Approximate values from a learned model for materials that may not exist.

| Formula | Space group | System | Functional | Remark | Result |
|---|---|---|---|---|---|
| CsEr3Se5 | Pnma, #62 | - | ML-HSE | - | high-frequency dielectric constant ε∞ 5.54 |
| TiAl(101) on a BaO-terminated BaZrO3(001) substrate | - | - | ML-r2SCAN+rVV10 | this method failed a lab check | work of separation W_sep 0.97 J m-2 |
| CuGaZrS3 | Cmcm, #63 | - | ML-r²SCAN | - | mean linear CTE at 300 K 20.3 ×10⁻⁶ K⁻¹ |
| HfNi2Ga on Ga2AsSb(110) | - | - | ML-r²SCAN | - | energy per unit interface area 0.62 J m-2 |
| CuAlSnAs4 | I-4, #82 | Co_{Cu}, under the most favorable growth conditions for the defect | ML-r2SCAN+rVV10 with HSE06 band edges | further charges may be stable | defect formation energy at mid-gap 1.13 eV |
| film of Ga3Ir on a-Al2O3 | - | - | ML-r²SCAN | a learned potential made the glass; this method failed a lab check | eWF 3.84 eV |
| Ti3CoTe | P21/m | - | ML-r²SCAN | - | shear modulus G 50 GPa |
| ZnCdTeS | I-4 | Cu on Zn's site | ML-r2SCAN+rVV10 with HSE06 band edges | further charges may be stable | (+/0) thermodynamic transition level above the valence band edge 0.06 eV |
| BeSe | F-43m | N on Se's site | ML-r2SCAN with HSE06 band edges | further charges may be stable | (0/-) thermodynamic transition level above the valence band edge 0.20 eV |
| Cu3NbS4(110) [P-43m]/CeO2(110) [Fm-3m] interface | - | - | ML-r2SCAN+rVV10 | this method failed a lab check | work of separation W_sep 0.97 J m-2 |
| MgPdPtZn | I-4m2, #119 | (Mg_Zn + Zn_Mg) defect complex, charge: 0 | ML-r²SCAN | - | formation energy of a close antisite pair 0.20 eV |
| amorphous La49Al45Zr6 oxide | - | - | ML-r2SCAN+rVV10 | a learned potential made the glass | mass density 5.05 g/cm^3 |